Estimates, from a fitted model

For each compound: ML-estimated formation enthalpy [eV/atom]; ML-estimated Debye temperature Θ_D [kelvin]; ML-estimated modulus of rigidity [gigapascals]
lead(IV) sulfide (space group No. 140): -0.37 206 25.0
Si0.83In0.17: 0.06 417 45.4
Nb0.9Ta0.1C0.964: -0.73 755 205
Na2CrSiAg2S7: -0.79 237 15.3
W2O7Sm2: -2.87 417 78
AuAs2: -0.02 225 35.7
Li3LaN2: -0.84 481 51
K6Be8Te11: -0.76 203 14.4